Surrogate-model predictions

Crystal; Symmetry; Case; Functional; Remark; Result
monoclinic zirconia; P21/c; Li_i-Cl_O complex; ML-HSE; -; binding energy Eb for n-type limit, EF = Ec (positive if bound) 0.31 eV
InGaZnO4; P2/m; Mg on Ga's site next to Sb on Zn's site, an ordered alloy; ML-estimated HSE; -; binding energy Eb for (Mg_Ga-Sb_Zn)^{×} formed from Mg_Ga′ + Sb_Zn^{•} (positive if bound) 0.46 eV
low quartz (silica); -; K_i-P_Si complex; surrogate HSE; shallow levels aren't counted; E_CBM - E(2-/0) 0.37 eV
monoclinic hafnium oxide; P21/c; Ni_i-F_i complex; ML-estimated HSE; shallow levels aren't counted; E(+/2+) - E_VBM 1.23 eV
aluminum nitride; -; Mn_i-W_Al complex; ML-estimated HSE; -; binding energy Eb for (W_Al-Mn_i)^{×} formed from W_Al^{×} + Mn_i^{×} (positive if bound) 1.37 eV
alpha-quartz GeO2; P3121; Sc on Ge's site next to Y on Ge's site; ML-predicted HSE; -; binding energy Eb for n-type limit, EF = Ec (positive if bound) -0.74 eV
calcium fluoride; Fm-3m; Y_Ca-Mg_Ca complex; estimated HSE; -; binding energy Eb for neutral defects (positive if bound) 0.39 eV
molybdenite (molybdenum disulfide); P63/mmc; Be_i-In_Mo complex; ML-estimated HSE; -; binding energy Eb for neutral defects (positive if bound) 3.46 eV
zinc-blende boron nitride; -; interstitial Lu (Lu_i) diffusion, q=+3; ML-r²SCAN; -; migration barrier 2.75 eV
HZO; Pc; Zn_Zr-Sc_Hf complex, ordered arrangement of the alloy atoms; ML-HSE; -; binding energy Eb for (Sc_Hf-Zn_Zr)′ formed from Sc_Hf′ + Zn_Zr^{×} (positive if bound) 0.52 eV
silicon; -; Pt_Si-F_Si complex; ML-estimated HSE; shallow levels aren't counted; E(0/+) - E_VBM 0.63 eV
gallium nitride; -; interstitial Mn (Mn_i) diffusion, q=0; surrogate r²SCAN; -; migration barrier 0.9 eV
rhombohedral lanthanum aluminate; -; interstitial Ga (Ga_i) diffusion, q=+1; surrogate HSE; -; migration barrier 1.26 eV
gallium phosphide; -; K_i-Hf_Ga complex; estimated HSE; shallow levels aren't counted; E_CBM - E(0/2+) 0.09 eV
3C-SiC; F-43m; B on C's site next to Ge on C's site; ML-HSE; -; binding energy Eb for neutral defects (positive if bound) 0.59 eV
β-silicon nitride; -; N-vacancy-assisted migration of N-site P, q=-1; ML-r²SCAN; -; migration barrier 4.89 eV